# Values estimated by a neural network for known or invented materials (not first-principles results)

At the ML-r2SCAN with HSE06's shift level, amorphous Al₀.₆₂Si₀.₃₈O₁.₄₅N₀.₁₆ (remark: a learned potential made the glass; this method failed a lab check) shows an estimated Tauc gap of 5.7 eV. According to ML-HSE06 hybrid DFT, Mg2TiGeO6 [R-3c] (remark: without LO-TO splitting) has an ω_max(Γ) of 781 cm⁻¹. According to ML-GGA-PBEsol, a (1 1 0)-oriented surface of MoTc₂Si [P4/mmm, no. 123] has a workfunction of 4.7 eV. According to ML-HSE06 hybrid DFT, an Yb-on-Ge substitution in MgGeO₃ [P2₁, no. 4] (remark: further charges may be stable) has an acceptor ionization energy (0/−) of 2.3 eV. At the ML-r2SCAN meta-GGA level, a (011̄1)-oriented surface of Ti₃NbS₂ [P3̄m1, no. 164] shows a workfunction of 3.6 eV. According to ML-r2SCAN meta-GGA, Ti₇Al₃ [Pmn2₁, no. 31] has an estimated band gap of 0.0 eV. At the ML-r2SCAN with HSE06 band edges level, a Li-on-Sr substitution in Sr₂Be₂Si₁₅ [R3, no. 146] (remark: further charges may be stable) shows an acceptor ionization energy (0/−) of 0.0 eV. According to ML-r2SCAN+rVV10, Ag2CdSiTe2Se2 [C2] (remark: without LO-TO splitting) has an ω_max(Γ) of 400 cm⁻¹.